These notes report only estimates from a machine-learned model of what the named methods would give, not calculations or measurements. Some random noise has been added.

System: Ru(0001)/Zr-ended aluminium diboride-type ZrB2(0001) with a sheet density of 6.4e14 P atoms per cm² between film and substrate (remark: not checked against measurements); functional: estimated r2SCAN; work of separation (relaxed, with the impurity staying on whichever surface gives the lower energy): 2.7 J/m2.
The short answer is that the estimated r2SCAN+rVV10 interfacial work of separation (both surfaces relaxed, impurity retained by the one that binds it more strongly) for the Pt(111)/β-YF3-type YF3(010) stack with O at 11.7 atoms per nm² between the layers (remark: this method failed a lab check: a work of adhesion's change between two substrates) is 0.3 J/m².
Estimated r2SCAN+rVV10 relaxed work of adhesion for Cu(111) on Al2O3(0001) (corundum structure) with H at an areal density of 8.9 nm^-2 trapped beneath the film (remark: this method failed a lab check: a work of adhesion's change between two substrates): about 0.8 J/m².
At the estimated r2SCAN level, the relaxed work of adhesion for the Ag(001)/C40-type TaSi2(11-21) interface after the addition of H at 0.87 monolayer coverage (remark: not checked against measurements) is 0.91 J/m².
The impurity-modified work of separation for the Ta(110)/scheelite-type LiYF4(101) interface with 2.2e14 atoms/cm² of O (remark: not checked against measurements), according to estimated r2SCAN, is about 0.5 J/m2.
For reference, the estimated r2SCAN+rVV10 work of adhesion (energy per area to part the interface into relaxed surfaces, leaving the impurity where the energy is lower) for Pb(001) bonded to MnP-type NiSi(111) with H at 1/3 monolayer coverage in between (remark: this method has passed no lab check, and failed one on pairs that react) is 1.37 J/m².
Estimated r2SCAN+rVV10 puts the relaxed work of separation (cost per unit area of detaching the film, with the impurity on the more favourable face) for a film of Co(0001) on quartz-type SiO2(0001) with 4.9 atoms/nm² of F at the interface (remark: this method failed a lab check: a work of adhesion's change between two substrates) at 0.3 J/m².
If estimated r2SCAN is used for the Ag(111)/B-ended TaB2(0001) (aluminium diboride structure) boundary decorated with O at 10.4 atoms per nm² (remark: not checked against measurements), the resulting work of separation (relaxed, with the impurity staying on whichever surface gives the lower energy) is 0.96 J/m2.
Note that the estimated r2SCAN+rVV10 work of separation (relaxed separated slabs minus the joined interface, per unit area, with the impurity on its preferred side) for Ag(111) on C40-type VSi2(11-21) with Cl at a dose of 7.6e14 cm^-2 trapped beneath the film (remark: this method has passed no lab check, and failed one on pairs that react) is 0.9 J/m².
